Machine-learning estimates, not calculations

ML-estimated r2SCAN+rVV10 predicts that Pd<sub>3</sub>S(001) deposited on TaNi<sub>2</sub>(112) has a work of separation per unit area of 4.45 J m⁻².

ML-estimated r2SCAN+rVV10 gives NbAs(103) deposited on KAuO<sub>2</sub>(001) (remark: this method failed a lab check: work of separation) a work of separation per unit area of 0.37 J m⁻².

ML-estimated r2SCAN+rVV10 gives Zr<sub>5</sub>Te<sub>4</sub>(110) deposited on ZrMo<sub>2</sub>(100) a work of separation per unit area of 2.17 J m⁻².

ML-estimated r2SCAN+rVV10 predicts that ScB<sub>2</sub>(10-11) deposited on Ca(111) has a work of separation per unit area of 1.91 J m⁻².

ML-estimated r2SCAN+rVV10 gives SrGd<sub>2</sub>O<sub>4</sub>(001) deposited on InP(110) a work of separation per unit area of 0.74 J m⁻².

ML-estimated r2SCAN+rVV10 gives CuAu(110) deposited on PbClF(001) (remark: this method failed a lab check: work of separation) a work of separation per unit area of 0.54 J m⁻².

ML-estimated r2SCAN+rVV10 predicts that P-4m2 InGaP2(112) [zincblende (110)] on F-43m CdS(110) has a work of separation per unit area of 1.41 J m⁻².

ML-estimated r2SCAN+rVV10 gives V<sub>2</sub>C(110) deposited on TaN(10-10) (P-62m) a work of separation per unit area of 4.83 J m⁻².

ML-estimated r2SCAN+rVV10 predicts that Zr<sub>5</sub>Al<sub>3</sub>C(10-10) deposited on hexagonal MoS<sub>2</sub>(0001) (remark: this method failed a lab check: work of separation) has a work of separation per unit area of 1.03 J m⁻².

ML-estimated r2SCAN+rVV10 gives Ta(110) deposited on Hf<sub>2</sub>Si(211) a work of separation per unit area of 4.58 J m⁻².

ML-estimated r2SCAN+rVV10 predicts that I-42m Cu2ZnGeS4(110) on R-3c LaAlO3(10-14) has a work of separation per unit area of 0.72 J m⁻².

ML-estimated r2SCAN+rVV10 gives Pnma IrSi(010) on C2/m Pt3Si(110) a work of separation per unit area of 3.57 J m⁻².

ML-estimated r2SCAN+rVV10 predicts that CaGeN<sub>2</sub>(101) deposited on MgO<sub>2</sub>H<sub>2</sub>(0001) has a work of separation per unit area of 1.27 J m⁻².

ML-estimated r2SCAN+rVV10 gives Na<sub>2</sub>PtO<sub>2</sub>(001) deposited on MgSb<sub>2</sub>O<sub>6</sub>(100) a work of separation per unit area of 1.5 J m⁻².

ML-estimated r2SCAN+rVV10 predicts that CuAu<sub>3</sub>(111) deposited on Ho(0001) has a work of separation per unit area of 3.33 J m⁻².

ML-estimated r2SCAN+rVV10 predicts that F-43m GaSb(110) on Pnnm InS(101) has a work of separation per unit area of 0.42 J m⁻².